# Learned estimates of DFT results (not first-principles results)

Q: What does ML-r2SCAN+rVV10 give for HfO2(110) (Fm-3m)/TmTl(100) (Pm-3m) (remark: this method failed a lab check)?
A: The work of separation is 2.76 J/m².

Task: estimate the ML-r2SCAN+rVV10 result for Fd-3m ZrW2(111) on Fm-3m Li2O(111), fit 2 (remark: this method failed a lab check).
Answer: work of separation 1.49 J/m²